# A fitted model's guesses for real and hypothetical materials (not calculations)

[ML-r²SCAN] hexagonal ErCoGe in No. 189: bulk modulus = 104 GPa
[ML-r²SCAN] Ca3Ge2O6(OH)2·2H2O in Cc: shear modulus = 36 GPa
[ML-HSE] FrLiCdSe2 in I-4m2, (112) surface, from the bulk band edges: ionization energy = 5.3 eV
[ML-r²SCAN] amorphous hafnium aluminum oxynitride (Hf0.89Al0.11O1.076N0.579) (remark: a learned potential made the glass): static dielectric constant = 22
[ML-r2SCAN+U] triclinic AlCr12Sb7O48 in No. 1: energy of formation = -1.7 eV/atom
[ML-r2SCAN with HSE06 band edges] monoclinic Mg3Al14O24 in No. 8, silicon incorporated on the aluminum sublattice, optimal growth conditions for forming the defect (remark: further charges may be stable): formation energy with Fermi level in mid gap = 0.0 eV
[ML-r2SCAN+rVV10 with HSE06 band edges] monolayer PtTe2 on Cr(100) (remark: this method failed a lab check): electron barrier = 1.2 eV
[ML-r2SCAN+rVV10 with HSE06 band edges] Pm-3m FeCo(110) on Pnma SrHfO3(010) (remark: this method failed a lab check): electron barrier = 2.3 eV